Neural-network predictions for possibly hypothetical materials (not calculations).

Crystal & Space group & Case & Functional & Remark & Result \\
\hline
BeGeNa2Te4 & I-42m, tetragonal & - & ML-r2SCAN meta-GGA & - & predicted band gap 0.29 eV \\
Cl6NpRbTl2 & R3, rhombohedral & - & ML-r2SCAN+rVV10 & - & shear modulus 5.4 GPa \\
Li2MnPtO6 & C2 & (001) surface & ML-r2SCAN+U & - & work function 5.66 eV \\
Br3Gd2O & C2/m, monoclinic & - & ML-r2SCAN+rVV10 & - & mean electron mass 7.9 electron masses \\
H15N3O8Ti10 & P1, triclinic & - & ML-HSE06 hybrid DFT & - & predicted band gap 1.34 eV \\
Al6PdSr & P4/mmm, tetragonal & (112) face & ML-r2SCAN meta-GGA & - & work function 4.13 eV \\
BePd7Pt16 & C2/c, monoclinic & - & ML-r2SCAN meta-GGA & - & resistivity at 300 K 28.8 μΩ cm \\
KTa0.5Sb0.5O3/KTaO3 heterostructure, coherently strained to (001)-oriented Ba0.5Sr0.5Sn0.25Ge0.75O3 & - & - & an ML model of a dielectric-dependent hybrid + spin-orbit coupling & this method failed a lab check & hole barrier from the first layer into the second -0.31 eV \\
Al(Pt) alloy at 400 K & - & - & ML-r2SCAN meta-GGA & - & free energy of segregation to grain boundaries -0.58 eV \\
non-crystalline Se38S27Ga26Si9 & - & - & an ML model of a learned potential & - & density 3.59 g/cm³ \\
InSbS3(001) on top of ZnPtF6(01-12) & - & - & ML-r2SCAN+rVV10 with HSE06 band edges & - & valence offset (film less substrate) 2.80 eV \\
a-DyInO3/1L MoS2 & - & - & ML-r2SCAN with hybrid band edges & a learned potential made the glass; this method failed a lab check; 4f levels left out & electron barrier 1.26 eV \\
Ba12Ga2S7Se9 & Cmmm, orthorhombic & - & ML-r2SCAN+rVV10 & - & hole mass 2.15 m_e \\
AlCaGe & P63/mmc, hexagonal & - & ML-r2SCAN meta-GGA & - & predicted band gap 0.00 eV \\
non-crystalline SiO2-SrO-Al2O3 (molar ratio 88.1:8.3:3.6) & - & - & ML-r2SCAN with HSE06's shift & a learned potential made the glass; this method failed a lab check & predicted Tauc gap 7.06 eV \\
IrO2(110)/1L SnSe2 junction & - & - & ML-r2SCAN+rVV10 with HSE06 band edges & this method failed a lab check & electron barrier 0.49 eV \\
Ga2O12Y5 & C2/m, monoclinic & - & ML-r2SCAN+U & - & predicted band gap 0.04 eV \\
Ag2Pd9Y & P4/mmm, tetragonal & - & ML-r2SCAN meta-GGA & - & resistivity at 300 K 17.4 μΩ cm \\
Ge/GaAs0.5Sb0.5 heterostructure, coherently strained to (001)-oriented In0.375Ga0.625As & - & - & ML-HSE06 + spin-orbit coupling & this method failed a lab check & electron barrier from the first layer into the second 0.27 eV \\
B13H12S2 & P21212, orthorhombic & - & ML-r2SCAN+rVV10 & - & hole mass 9.1 m_e \\
LiCoH28C25N10O4 & C2/c, monoclinic & - & ML-r2SCAN+rVV10 & - & energy of formation -0.13 eV per atom \\
EuIrPb2Pd3Rh & Cmcm, orthorhombic & - & ML-r2SCAN meta-GGA & - & predicted band gap 0.00 eV \\
Cs2In3LiSe6 & C2/c, monoclinic & - & ML-r2SCAN+rVV10 & - & shear modulus 10.5 GPa \\
non-crystalline WO3-SiO2 (molar ratio 92:8) & - & - & ML-r2SCAN+rVV10 & a learned potential made the glass & formation energy -2.25 eV/atom \\
Mo3Th3C & Fd-3m & - & ML-r2SCAN meta-GGA & - & shear modulus 45.8 GPa \\
LuNi3CuB & P6/mmm & (0001) surface & ML-RPBE & - & adsorption energy of H by RPBE -0.62 eV \\
Bi3S12Sc5 & C2/m, monoclinic & (001) face, from the bulk band edges & ML-HSE06 hybrid DFT & - & ionization potential 5.93 eV \\
Ho2SrTe4 & Pnma, orthorhombic & neutral V_{Te}, in the tellurium-rich limit & ML-r2SCAN+rVV10 & - & defect formation energy 3.90 eV \\
Ag6LaSi4 & P-6m2, hexagonal & (21-31) face & ML-r2SCAN meta-GGA & - & surface energy 0.91 J/m² \\
ZrIr3(110)/GaGeTe(0001) & - & - & ML-r2SCAN+rVV10 & this method failed a lab check & work of separation 1.71 J/m² \\
non-crystalline ZrO2-doped GeO2 (12 mol% ZrO2) & - & - & ML-r2SCAN+rVV10 & a learned potential made the glass & formation energy -1.91 eV/atom \\
CaSnO3/LaScO3 heterostructure, coherently strained to (001)-oriented PbHf0.25Ti0.75O3 & - & - & an ML model of a dielectric-dependent hybrid + spin-orbit coupling & this method failed a lab check & electron barrier from the first layer into the second 2.17 eV \\